Estimated by a model fitted to DFT

Task: estimate the ML-HSE06 result for Ga substituting for Sb paired with a Li interstitial in zinc-blende GaSb (space group F-43m) (remark: shallow levels aren't counted).
Answer: thermodynamic 0/-1 level above the valence band 0.02 eV